Surrogate-model predictions

We ran ML-estimated r2SCAN on the Ti interstitial carrying total charge +2 in 3C-SiC and found that its migration enthalpy is 2.58 eV.